| Compound | Symmetry | System | Theory | Remark | Result |
|---|---|---|---|---|---|
| tetragonal In2GeTe | I-42d | (111) surface | ML-r2SCAN+rVV10 | - | surface energy γ 0.64 J m-2 |
| I4/mmm SrO2 (001) on a Cmc21 Bi2SiO5 (100) substrate | - | - | ML-r2SCAN+rVV10 | this method failed a lab check | work of separation (WoS) 0.71 J m-2 |
| monoclinic Mn(IO3)2 | P21 | (10-2) surface, from the bulk band edges | ML-r2SCAN meta-GGA | - | ionization energy 5.97 eV |
| rhombohedral Na4YSb3Se8 | R-3m | (0001) surface | ML-r2SCAN meta-GGA | - | ionization energy 3.32 eV |
| InAs1−xPx (x = 0.6875)/AlxGa1−xAs (x = 0.9375) heterojunction, strained to GaP0.1875Sb0.8125 (001) | - | - | ML-HSE06 with spin–orbit coupling | this method failed a lab check | conduction band discontinuity ΔEc (positive if higher in Al0.9375Ga0.0625As) 0.50 eV |
| CaTiSeO6 | P312 | Cl on Se's site | ML-HSE06 hybrid DFT | further charges may be stable | acceptor level (0/−1) above Ev 2.69 eV |
| In0.5Ga0.5As0.9375P0.0625/In0.875Al0.125As0.375P0.625 heterojunction, strained to In0.625Al0.375As (001) | - | - | ML-HSE06 with spin–orbit coupling | this method failed a lab check | valence band discontinuity ΔEv (positive if higher in In0.5Ga0.5As0.9375P0.0625) 0.31 eV |
| trigonal Lu2O2Se | P-3m1 | - | ML-optB86b-vdW | - | predicted energy band gap 1.96 eV |
| CaLa2N | R-3m | - | ML-r2SCAN+rVV10 | - | shear modulus G 13.8 GPa |
| bcc Cr | - | Te at infinite dilution | ML-r2SCAN meta-GGA | - | solution energy relative to the elemental solute 2.24 eV |
| amorphous Al55As30Zr15 oxide | - | - | ML-r2SCAN+rVV10 | a learned potential made the glass | elastic modulus 116 GPa |
| Ba2PtAl3 | P63/mmc | - | ML-r2SCAN meta-GGA | - | shear modulus G 28.3 GPa |
| Li3OAs | R-3 | (10-10) surface | ML-r2SCAN meta-GGA | - | surface energy γ 0.46 J m-2 |
| cubic Co17Al12Si20 | I-43m | - | ML-r2SCAN meta-GGA | - | predicted energy band gap 0.00 eV |
| monoclinic Mg2Ti3VSe8 | Cm | - | ML-HSE06 hybrid DFT | - | predicted energy band gap 1.00 eV |
| Ni in Ta at 600 K | - | - | ML-r2SCAN meta-GGA | - | free energy change per solute atom on segregation from the bulk to grain boundaries -1.31 eV |
| ZnxCd1−xSe (x = 0.3125)/GaSb heterojunction, strained to GaAs0.875Sb0.125 (001) | - | - | ML-HSE06 with spin–orbit coupling | this method failed a lab check | valence band discontinuity ΔEv (positive if higher in Zn0.3125Cd0.6875Se) -1.70 eV |
| 1L-SnS contacted by IrO2 (110) | - | - | ML-r2SCAN+rVV10 with HSE06 band edges | this method failed a lab check | n-type Schottky barrier height 1.14 eV |
| Cs3YH6 | C2/m | - | ML-r2SCAN meta-GGA | - | effective mass of holes 1.36 mₑ |
| monoclinic Mg2ZnCd2S3O2 | C2 | (10-1) surface | ML-r2SCAN+rVV10 | - | surface energy γ 0.83 J m-2 |
| Imma Zn2SnO4 (001) [spinel (100)]/Amm2 BaTiO3 (100) junction | - | - | ML-r2SCAN+rVV10 with HSE06 band edges | - | valence band discontinuity ΔEv (positive if higher in Zn2SnO4) 0.18 eV |
| Pu6ZrO12 | R-3 | (41-50) surface | ML-r2SCAN meta-GGA | - | workfunction 3.09 eV |
| InxGa1−xAs (x = 0.4375)/InxGa1−xAs (x = 0.375) heterojunction, strained to GaAs (001) | - | - | ML-HSE06 with spin–orbit coupling | this method failed a lab check | conduction band discontinuity ΔEc (positive if higher in In0.375Ga0.625As) 0.01 eV |
| PbZrxSn1−xO3 (x = 0.5)/PbTixGe1−xO3 (x = 0.25) heterojunction, strained to SrSn0.75Ti0.25O3 (001) | - | - | an ML model of a dielectric-dependent hybrid with spin–orbit coupling | this method failed a lab check | conduction band discontinuity ΔEc (positive if higher in PbTi0.25Ge0.75O3) -0.67 eV |